Neural-network predictions for possibly hypothetical materials (not first-principles results)

| formula | theory | remark | predicted Tauc gap [eV] |
|---|---|---|---|
| a-Ge41.9O6.4N51.7 | ML-r²SCAN with HSE06's shift | a learned potential made the glass; this method failed a lab check | 3.1 |